| Crystal | Symmetry | Case | Method | Defect formation energy [eV] |
|---|---|---|---|---|
| Ba(SCN)₂ | C2/c | neutral missing nitrogen atom, nitrogen-rich environment | ML-r²SCAN | 2.92 |
| ordered Cd₀.₅Mg₀.₅Se | I-42d | neutral missing cadmium atom, cadmium-rich environment | ML-r2SCAN+rVV10 | 4.23 |
| KZnBe₃F₉ | P-3m1 | neutral missing potassium atom, potassium-rich environment | ML-r²SCAN | 7.85 |
| LiBe₂BS₄ | R-3m | neutral missing sulfur atom, sulfur-rich environment | ML-r2SCAN+rVV10 | 3.34 |
| ordered TiGa₀.₂₅Al₀.₇₅ | Pmmm | neutral missing aluminum atom, aluminum-rich environment | ML-r²SCAN | 2.75 |
| BeSc₂S₄ | Fd-3m | neutral missing sulfur atom, sulfur-rich environment | ML-r²SCAN | 3.43 |
| Sr₂Mo₂N₅ | C2/m | neutral missing nitrogen atom, nitrogen-rich environment | ML-r²SCAN | 1.47 |
| ordered W₀.₅Mo₀.₅B | Pmc2₁ | neutral missing tungsten atom, tungsten-rich environment | ML-r²SCAN | 0.91 |
| InTi₇N₈ | Fm-3m | neutral missing nitrogen atom, nitrogen-rich environment | ML-r²SCAN | 1.91 |
| SrAg₄P₂ | P4₂/mnm | neutral missing phosphorus atom, phosphorus-rich environment | ML-r²SCAN | 1.47 |
| AcRuO₃ | Pnma | neutral missing oxygen atom, oxygen-rich environment | ML-r²SCAN | 4.26 |
| ZnMg₄Sn | F-43m | neutral missing magnesium atom, magnesium-rich environment | ML-r²SCAN | 0.04 |
| SrAl₂Si₂ | P-3m1 | neutral missing strontium atom, strontium-rich environment | ML-r²SCAN | 3.51 |
| Nb2SiC | P63/mmc | neutral C vacancy, C-rich | ML-r²SCAN | 1.72 |
| PtP₂O₇ | P-1 | neutral missing oxygen atom, oxygen-rich environment | ML-r²SCAN | 2.95 |
| MgZnGeS₄ | I-4 | neutral missing magnesium atom, magnesium-rich environment | ML-r²SCAN | 5.61 |
| Mg₂Ir₃Sb | P-3m1 | neutral missing iridium atom, iridium-rich environment | ML-r²SCAN | -0.38 |
| BaP2TeS8 | R-3 | neutral S vacancy, S-rich | ML-r²SCAN | 0.64 |
| C7H5Cl2O2Re | P21/m | neutral O vacancy, O-rich | ML-r²SCAN | 3.96 |
| Hf₂Ti₃Ge₄ | Pnma | neutral missing hafnium atom, hafnium-rich environment | ML-r²SCAN | 3.17 |
| Ca₆Ti₆Si₄Bi₆O₃₅ | P3 | neutral missing oxygen atom, oxygen-rich environment | ML-r²SCAN | 3.86 |
| Na₅Al₄(AsO₄)₅(SeO₄) | I-4c2 | neutral missing oxygen atom, oxygen-rich environment | ML-r2SCAN+rVV10 | 1.58 |
| NpTe₂ | P4/nmm | neutral missing neptunium atom, neptunium-rich environment | ML-r2SCAN+rVV10 | 3.81 |
| CrTaTe₃ | P2₁/m | neutral missing tellurium atom, tellurium-rich environment | ML-r2SCAN+rVV10 | 2.62 |